Surrogate-model predictions

Pa$\bar{3}$ ruthenium diselenide (100) grown on P4$_2$/nmc zirconia (001) was studied in ML-r2SCAN+rVV10, where its work of separation equals 0.33 J/m².
Within ML-r2SCAN+rVV10, Pbcn ditungsten carbide (010) grown on Pmmn Ag$_3$Sn (100) is found to have a work of separation of 2.84 J/m².
Within ML-r2SCAN+rVV10, Fm$\bar{3}$m lithium selenide (111) grown on R$\bar{3}$m KErTe$_2$ (11$\bar{2}$0) is found to have a work of separation of 0.39 J/m².
Within ML-r2SCAN+rVV10, Pm$\bar{3}$m ScPd$_3$ (110) grown on Fm$\bar{3}$m palladium (110) is found to have a work of separation of 4.77 J/m².
Within ML-r2SCAN+rVV10, Pm$\bar{3}$m Ti$_3$AlN (110) grown on F$\bar{4}$3m boron arsenide (110) (remark: this method failed a lab check: work of separation) is found to have a work of separation of 3.35 J/m².
Within ML-r2SCAN+rVV10, Fm$\bar{3}$m rubidium oxide (100) grown on P2$_1$3 RuGe (100) is found to have a work of separation of 0.63 J/m².
Within ML-r2SCAN+rVV10, I$\bar{4}$2m V$_3$S (101) grown on P6$_3$/mmc tantalum disulfide (0001) is found to have a work of separation of 2.16 J/m².
Fm$\bar{3}$m praseodymium dihydride (111) grown on Fm$\bar{3}$m zirconium nitride (100) was studied in ML-r2SCAN+rVV10, where its work of separation equals 1.53 J/m².
magnesium (0001) bonded to zinc blende-structured boron nitride (110) was studied in ML-r2SCAN+rVV10 (remark: this method failed its lab check), where its work of separation equals 0.84 J/m².
Pnma Sr$_3$GeO (100) grown on R$\bar{3}$c gallium fluoride (10$\bar{1}$4) was studied in ML-r2SCAN+rVV10, where its work of separation equals 1.83 J/m².
Within ML-r2SCAN+rVV10, Pnma zirconium monogermanide (010) grown on Im$\bar{3}$m tantalum (110) is found to have a work of separation of 3.62 J/m².
P6$_3$mc zinc oxide (11$\bar{2}$0) grown on F$\bar{4}$3m gallium arsenide (110) was studied in ML-r2SCAN+rVV10, where its work of separation equals 0.91 J/m².
Within ML-r2SCAN+rVV10, I4/mmm ZrH2(112) on I4/m Ba2CaWO6(112) (remark: this method failed a lab check: work of separation) is found to have a work of separation of 2.07 J/m².
Within ML-r2SCAN+rVV10, I4$_1$/a CaZnF$_4$ (112) grown on R$\bar{3}$m RbLaO$_2$ (0001) is found to have a work of separation of 0.45 J/m².
C2/c Cu$_6$Sn$_5$ (001) grown on Pm$\bar{3}$m ZrIr$_3$ (100) was studied in ML-r2SCAN+rVV10, where its work of separation equals 3.96 J/m².
Within ML-r2SCAN+rVV10, Fd$\bar{3}$m HfMo$_2$ (110) grown on I$\bar{4}$2m copper zinc germanium sulfide (110) (remark: this method failed a lab check: work of separation) is found to have a work of separation of 2.97 J/m².
Cmcm titanium disilicide (001) grown on P$\bar{6}$m2 tantalum nitride (10$\bar{1}$0) was studied in ML-r2SCAN+rVV10, where its work of separation equals 2.34 J/m².
P4/mmm BaNb$_7$O$_9$ (001) grown on Pm$\bar{3}$m scandium trialuminide (111) was studied in ML-r2SCAN+rVV10, where its work of separation equals 1.27 J/m².
Pm$\bar{3}$n Nb$_3$Pt (110) grown on P6/mmm ThNi$_2$ (10$\bar{1}$1) was studied in ML-r2SCAN+rVV10, where its work of separation equals 3.79 J/m².
Within ML-r2SCAN+rVV10, gallium (010) bonded to lithium aluminate (100) (remark: this method failed a lab check: a work of adhesion's change between two substrates) is found to have a work of separation of 0.35 J/m².
Within ML-r2SCAN+rVV10, I4$_1$/amd hafnium silicate (110) grown on Immm K$_2$PtS$_2$ (011) is found to have a work of separation of 0.41 J/m².
Fm$\bar{3}$m Co$_2$MnSi (211) grown on Pnma lead bromide (001) was studied in ML-r2SCAN+rVV10 (remark: this method failed a lab check: work of separation), where its work of separation equals 0.93 J/m².
C2/m CuAl (10$\bar{1}$) grown on P$\bar{6}$m2 zirconium monotelluride (10$\bar{1}$0) was studied in ML-r2SCAN+rVV10, where its work of separation equals 0.94 J/m².
Pnma Ir$_2$Si (100) grown on P$\bar{3}$m1 platinum diselenide (0001) was studied in ML-r2SCAN+rVV10, where its work of separation equals 1.72 J/m².